Formula & Space group & Method & Permittivity at 633 nm (ε2) \\
\hline
Au$_4$CaMg$_3$ & P4/mmm, No. 123 & ML-r2SCAN & 12 \\